| Crystal | Symmetry | Case | Functional | Mean electron effective mass [electron masses] |
|---|---|---|---|---|
| NaSH·H2O | C2/m | - | ML-r²SCAN+rVV10 | 0.46 |
| CaPd(CO3)2 | R-3 | - | ML-r2SCAN | 11.9 |
| RbBr·H2O | Pmma | - | ML-r²SCAN+rVV10 | 0.39 |
| perovskite SmRhO3 | - | - | ML-r2SCAN | 2.27 |
| Pr3CBr5 | P-1 | - | ML-r²SCAN+rVV10 | 1.85 |
| MgZn2Te2Se | Cmc21 | carriers: both | ML-HSE06 with spin-orbit coupling where it matters, over all directions | 0.168 |
| K2Sc2NpS6 | C2/m | - | ML-r²SCAN+rVV10 | 5.5 |
| AgGa3Te5 | P2_13 | - | ML-r²SCAN+rVV10 | 0.47 |
| SrGeN2 | Pna2_1 | - | ML-HSE06 with spin-orbit coupling where it matters, over all directions | 0.32 |
| Al2Te2Se | Cc | - | ML-r²SCAN+rVV10 | 0.39 |
| K3TaO4 | Fmm2 | - | ML-r²SCAN, without spin-orbit coupling, over all directions | 0.56 |
| Na3Co2NbO6 | P-1 | - | ML-r²SCAN+U | 3.1 |